formula & space group & method & bulk modulus K [GPa] \\
\hline
Ti2Si3 & Pmmn & ML-DFT-LDA & 154 \\
AgRu(PO4)2 & C2/m & ML-r2SCAN meta-GGA & 56 \\
Ta₅PtB₄ & P6₃/mmc, no. 194 & ML-GGA-PBEsol & 276 \\
LiLaMo2 & P4/nmm & ML-r2SCAN meta-GGA & 48.4 \\
Y₂Sn₃N & Amm2, no. 38 & ML-r²SCAN+rVV10 & 72 \\
LiV2Ga4 & Fd-3m & ML-GGA-PBEsol & 112 \\
CaCuO(AsO4) & P212121 & ML-r2SCAN meta-GGA & 73 \\
bismuth orthotantalate & Imm2, no. 44 & ML-r2SCAN meta-GGA & 98 \\